{"formula": "tetragonal intermetallic Ca2Sc8Ir5Ga3 (301)", "sg": "I4/mmm, #139", "xc": "ML-DFT (PBEsol)", "work function [eV]": 3.46}
{"formula": "tetragonal intermetallic LaAu2 (101)", "sg": "I4/mmm, #139", "xc": "ML-DFT (r2SCAN)", "work function [eV]": 4.21}
{"formula": "tetragonal intermetallic CaMg2Au2 (111)", "sg": "I4/mmm, #139", "xc": "ML-DFT (r2SCAN)", "work function [eV]": 3.39}
{"formula": "Np3BiO", "sg": "Pnma", "case": "(012) surface", "xc": "ML-DFT (r2SCAN)", "work function [eV]": 3.21}